Estimated by a model fitted to DFT

m-HfO<sub>2</sub>, F–C complex (F<sub>i</sub>–C<sub>i</sub>); ML-HSE06; binding energy (positive if they attract) (between neutral defects): 2.82 eV
ZnO, Ti–Cu complex (Ti<sub>Zn</sub>–Cu<sub>Zn</sub>); ML-predicted HSE06; binding energy (positive if they attract) (Cu_Zn(0) + Ti_Zn(+2) → Cu_Zn–Ti_Zn(+2)): 0.16 eV
AlN, La–Ge complex (La<sub>Al</sub>–Ge<sub>Al</sub>); estimated HSE06; binding energy (positive if they attract) (Fermi level at the valence band's top): -0.32 eV
2H-WSe<sub>2</sub>, vacancy–Be complex (V<sub>W</sub>–Be<sub>W</sub>); surrogate HSE06; binding energy (positive if they attract) (Be_W(-1) + v_W(0) → Be_W–v_W(-1)): 1.41 eV
ZnGaInO<sub>4</sub> (No. 10), Si–Al complex (Si<sub>O</sub>–Al<sub>Zn</sub>), ordered mixed crystal; surrogate HSE06; binding energy (positive if they attract) (Al_Zn(+1) + Si_O(-2) → Al_Zn–Si_O(-1)): 1.13 eV
C (No. 227), Sn–Si complex (Sn<sub>C</sub>–Si<sub>C</sub>); ML-predicted HSE06; binding energy (positive if they attract) (Fermi level at the valence band's top): -1.79 eV
rhombohedral AlLaO<sub>3</sub>, H–Y complex (H<sub>i</sub>–Y<sub>Al</sub>); ML-estimated HSE06; binding energy (positive if they attract) (Y_Al(0) + H_i(+1) → Y_Al–H_i(+1)): 0.18 eV
cubic BAs (F-43m), Mg on B's site next to P on B's site; ML-HSE06; binding energy (positive if they attract) (Mg_B(-1) + P_B(0) → Mg_B–P_B(-1)): 0.21 eV
α-quartz SiO2 (P3221), B on Si's site next to Zn on Si's site; surrogate HSE06; binding energy (positive if they attract) (B_Si(-1) + Zn_Si(-1) → B_Si–Zn_Si(-2)): 0.17 eV
tetragonal GeO<sub>2</sub>, Fe–Be complex (Fe<sub>i</sub>–Be<sub>Ge</sub>); ML-estimated HSE06; binding energy (positive if they attract) (between neutral defects): 6.3 eV
h-BN, Cu–W complex (Cu<sub>i</sub>–W<sub>B</sub>); estimated HSE06; binding energy (positive if they attract) (W_B(0) + Cu_i(+1) → W_B–Cu_i(+1)): 1.43 eV
monoclinic ZrO<sub>2</sub> (No. 14), vacancy–Fe complex (V<sub>O</sub>–Fe<sub>Zr</sub>); surrogate HSE06; binding energy (positive if they attract) (between neutral defects): 4.77 eV